Estimates, from a fitted model

Columns: ML-estimated ε_0; ML-estimated volume per atom [Å³]; ML-estimated bulk modulus B [GPa]; ML-estimated Debye θ [K]
trigonal SiBiSbS6 (P312, no. 149) 46.2, 24, 35, 222
NdYO3 21.9, 14.7, 150, 445
CuIF 8.1, 21, 31, 178
NaBaVO4 11.4, 15.3, 57, 340
V2Ta2Sr5O15 19.3, 14.2, 90, 387
Al2FeSe4 9.2, 23, 41, 247
Al0.86In0.14N 9.9, 11.1, 190, 778
Ge0.4Si0.6S2 7.3, 23, 25, 284